Neural-network predictions for possibly hypothetical materials (not simulated directly):

[ML-r2SCAN] orthorhombic LaSiNi4P3Se (Amm2, no. 38): volume = 15 Å³ per atom